Machine-learning estimates, not calculations

At the ML-predicted r2SCAN+rVV10 level, CrB-type NiB(010) deposited on hexagonal AlN(10-10) (remark: this method failed a lab check: work of separation) shows a work of separation of 1.94 J/m².
According to ML-predicted r2SCAN+rVV10, TaN(10-10) [P-62m] deposited on hexagonal Ru2B3(10-11) has a work of separation of 4.22 J/m².
At the ML-predicted r2SCAN+rVV10 level, tetragonal Ba2Nb5O9(001) deposited on rock-salt GdSb(100) shows a work of separation of 1.51 J/m².
At the ML-predicted r2SCAN+rVV10 level, Cmcm SrSn(010) on I4/mmm Na2HgO2(001) (remark: this method failed a lab check: work of separation) shows a work of separation of 0.7 J/m².
According to ML-predicted r2SCAN+rVV10, tetragonal NbP(001) deposited on cubic CdTe(100) (remark: this method failed a lab check: work of separation) has a work of separation of 2.37 J/m².
According to ML-predicted r2SCAN+rVV10, tetragonal Ta5Si3(110) deposited on trigonal GeO2(01-11) (remark: this method failed a lab check: work of separation) has a work of separation of 3.7 J/m².
At the ML-predicted r2SCAN+rVV10 level, I4/mmm Ca4P2O(101) on I4/mmm Cs2HgO2(101) shows a work of separation of 1 J/m².
At the ML-predicted r2SCAN+rVV10 level, cubic Ag3PO4(110) deposited on tetragonal SrS2(112) shows a work of separation of 1.34 J/m².
At the ML-predicted r2SCAN+rVV10 level, Fm-3m Cu(100) on P-3m1 Ag2F(01-11) shows a work of separation of 2.04 J/m².
According to ML-predicted r2SCAN+rVV10, pyrite-type RuTe2(110) deposited on rhombohedral RbLaO2(0001) has a work of separation of 0.4 J/m².
At the ML-predicted r2SCAN+rVV10 level, P42/mnm Ti2N(110) on Fm-3m PmPo(100) shows a work of separation of 2.15 J/m².
At the ML-predicted r2SCAN+rVV10 level, P63/mmc ScAl3C3(10-10) on P42/nmc ZrO2(101) shows a work of separation of 1.11 J/m².
At the ML-predicted r2SCAN+rVV10 level, fcc Al(111) deposited on columbite MgNb2O6(100) (remark: this method failed a lab check: work of separation) shows a work of separation of 0.93 J/m².
According to ML-predicted r2SCAN+rVV10, Pbam Y4C5(010) on Pm-3m LaPd3(110) has a work of separation of 2.79 J/m².
According to ML-predicted r2SCAN+rVV10, tetragonal CoPt(001) deposited on cubic BaF2(110) (remark: this method failed a lab check: work of separation) has a work of separation of 0.5 J/m².
At the ML-predicted r2SCAN+rVV10 level, bcc W(100) deposited on cubic AlP(110) (remark: this method failed a lab check: work of separation) shows a work of separation of 3.53 J/m².